{"formula": "Ti-Nb-Co compound Ti3Nb2Co2", "sg": "C2/m, No. 12", "xc": "ML-r2SCAN, quasi-harmonic to first order", "mean linear thermal expansion coefficient at room temperature from r2SCAN [10⁻⁶/K]": 7.7}
{"formula": "Ca2Sn3O8", "sg": "C2/m", "xc": "ML-r2SCAN, quasi-harmonic to first order", "mean linear thermal expansion coefficient at room temperature from r2SCAN [10⁻⁶/K]": 6.5}
{"formula": "TaWMo2", "sg": "P4/mmm", "xc": "ML-r2SCAN+rVV10, quasi-harmonic to first order", "mean linear thermal expansion coefficient at room temperature from r2SCAN [10⁻⁶/K]": 4.9}
{"formula": "SnZnGa2ScSr", "sg": "P-4m2, No. 115", "xc": "ML-r2SCAN, quasi-harmonic to first order", "mean linear thermal expansion coefficient at room temperature from r2SCAN [10⁻⁶/K]": 15.9}
{"formula": "potassium scandium niobium oxide K3ScNb2O8", "sg": "P-3m1, No. 164", "xc": "ML-r²SCAN", "direction-averaged coefficient of linear thermal expansion (CLTE) at room temperature [10⁻⁶/K]": 15.7}
{"formula": "Rb-Fe-Bi compound Rb3Fe3Bi2", "sg": "P-3m1, No. 164", "xc": "ML-r2SCAN+rVV10, quasi-harmonic to first order", "mean linear thermal expansion coefficient at room temperature from r2SCAN [10⁻⁶/K]": 24.3}
{"formula": "ZnAu2F8", "sg": "Aea2", "xc": "ML-r2SCAN+rVV10", "direction-averaged coefficient of linear thermal expansion (CLTE) at room temperature [10⁻⁶/K]": 18.7}
{"formula": "Y-Ga compound YGa4", "sg": "P4/mbm, No. 127", "xc": "ML-r²SCAN", "direction-averaged coefficient of linear thermal expansion (CLTE) at room temperature [10⁻⁶/K]": 16.4}
{"formula": "scandium niobium vanadium silicide ScNb2V2Si3", "sg": "C2, No. 5", "xc": "ML-r2SCAN, quasi-harmonic to first order", "mean linear thermal expansion coefficient at room temperature from r2SCAN [10⁻⁶/K]": 6.9}
{"formula": "strontium hafnium oxide Sr2HfO4", "sg": "I4/mmm, No. 139", "xc": "ML-r2SCAN, quasi-harmonic to first order", "mean linear thermal expansion coefficient at room temperature from r2SCAN [10⁻⁶/K]": 9.8}
{"formula": "sodium calcium tantalum oxide NaCa3TaO6", "sg": "R-3c, No. 167", "xc": "ML-r2SCAN, quasi-harmonic to first order", "mean linear thermal expansion coefficient at room temperature from r2SCAN [10⁻⁶/K]": 13.6}
{"formula": "Bi4Ga3Nb6Be3C2", "sg": "P-4m2, No. 115", "xc": "ML-r2SCAN, quasi-harmonic to first order", "mean linear thermal expansion coefficient at room temperature from r2SCAN [10⁻⁶/K]": 8.4}
{"formula": "ZrGe7", "sg": "R-3m", "xc": "ML-r2SCAN, quasi-harmonic to first order", "mean linear thermal expansion coefficient at room temperature from r2SCAN [10⁻⁶/K]": 7.3}
{"formula": "copper zinc sulfide Cu3ZnS8", "sg": "R-3, No. 148", "xc": "ML-r²SCAN", "direction-averaged coefficient of linear thermal expansion (CLTE) at room temperature [10⁻⁶/K]": 15.0}
{"formula": "NaBa3Ru2O9", "sg": "P63/mmc", "xc": "ML-r2SCAN, quasi-harmonic to first order", "mean linear thermal expansion coefficient at room temperature from r2SCAN [10⁻⁶/K]": 14.4}
{"formula": "Sc-Rh-Pd compound Sc4Rh2Pd", "sg": "I4/mmm, No. 139", "xc": "ML-r2SCAN, quasi-harmonic to first order", "mean linear thermal expansion coefficient at room temperature from r2SCAN [10⁻⁶/K]": 9.8}
{"formula": "Co-Ga-Ir compound Co2GaIr", "sg": "Fm-3m, No. 225", "xc": "ML-r²SCAN", "direction-averaged coefficient of linear thermal expansion (CLTE) at room temperature [10⁻⁶/K]": 10.1}
{"formula": "Ag-Zn compound Ag2Zn", "sg": "I4/mmm, No. 139", "xc": "ML-r2SCAN, quasi-harmonic to first order", "mean linear thermal expansion coefficient at room temperature from r2SCAN [10⁻⁶/K]": 22.1}
{"formula": "calcium nickel rhodium phosphide Ca2NiRh4P4", "sg": "Fmmm, No. 69", "xc": "ML-r2SCAN, quasi-harmonic to first order", "mean linear thermal expansion coefficient at room temperature from r2SCAN [10⁻⁶/K]": 11.3}
{"formula": "francium mercury cadmium fluoride Fr2HgCdF6", "sg": "Fm-3m, No. 225", "xc": "ML-r2SCAN, quasi-harmonic to first order", "mean linear thermal expansion coefficient at room temperature from r2SCAN [10⁻⁶/K]": 13.6}
{"formula": "B16SiN15", "sg": "I-43m, No. 217", "xc": "ML-r2SCAN, quasi-harmonic to first order", "mean linear thermal expansion coefficient at room temperature from r2SCAN [10⁻⁶/K]": 2.8}
{"formula": "cadmium oxide CdO2", "sg": "Pnnm, No. 58", "xc": "ML-r2SCAN, quasi-harmonic to first order", "mean linear thermal expansion coefficient at room temperature from r2SCAN [10⁻⁶/K]": 9.2}
{"formula": "lanthanum oxide La2O3", "sg": "Ia-3, No. 206", "xc": "ML-r²SCAN", "direction-averaged coefficient of linear thermal expansion (CLTE) at room temperature [10⁻⁶/K]": 7.5}
{"formula": "Sc2O6S", "sg": "C2/c, No. 15", "xc": "ML-r2SCAN, quasi-harmonic to first order", "mean linear thermal expansion coefficient at room temperature from r2SCAN [10⁻⁶/K]": 10.0}